According to ML-r2SCAN+rVV10, the rhombohedral bismuth selenide (0001)/rhombohedral barium hexafluorosilicate (10-10) interface (remark: this method failed a lab check) has an ideal work of separation of 0.20 J m⁻².

At the ML-r2SCAN+rVV10 level, Fd-3m LaNi2(111) on Fm-3m HfB12(111) (remark: this method failed a lab check) shows an ideal work of separation of 4.55 J m⁻².

At the ML-r2SCAN+rVV10 level, Cmcm MgTi2O5(110) on I4/mmm Sr4P2O(001) (remark: this method failed a lab check) shows an ideal work of separation of 1.01 J m⁻².

At the ML-r2SCAN+rVV10 level, the cubic rubidium hexachlorotellurate (100)/trigonal actinium oxide (0001) interface (remark: this method failed a lab check) shows an ideal work of separation of 0.24 J m⁻².

According to ML-r2SCAN+rVV10, P4/mmm Sr2Nb5O9(001) on I-42d AgInTe2(110) (remark: this method failed a lab check) has an ideal work of separation of 0.88 J m⁻².

According to ML-r2SCAN+rVV10, the cubic titanium carbide (100)/β-TeO3 (10-11) interface (remark: this method failed a lab check) has an ideal work of separation of 2.66 J m⁻².

According to ML-r2SCAN+rVV10, the face-centered cubic gold (100)/M-LiTa3O8 (110) interface (remark: this method failed a lab check) has an ideal work of separation of 0.51 J m⁻².

At the ML-r2SCAN+rVV10 level, the hexagonal tungsten disulfide (0001)/marcasite-type nickel diantimonide (010) interface (remark: this method failed a lab check) shows an ideal work of separation of 0.31 J m⁻².

At the ML-r2SCAN+rVV10 level, the cubic lithium telluride (111)/hexagonal hafnium (10-10) interface (remark: this method failed a lab check) shows an ideal work of separation of 1.26 J m⁻².

At the ML-r2SCAN+rVV10 level, the tetragonal TaMoN (001)/t-HfO2 (001) interface (remark: this method failed a lab check) shows an ideal work of separation of 1.86 J m⁻².

According to ML-r2SCAN+rVV10, the orthorhombic Sr3GeO (100)/cubic SiGe (110) interface (remark: this method failed a lab check) has an ideal work of separation of 1.62 J m⁻².

According to ML-r2SCAN+rVV10, the rhombohedral bismuth telluride (0001)/monoclinic copper germanium selenide (010) interface (remark: this method failed a lab check) has an ideal work of separation of 0.24 J m⁻².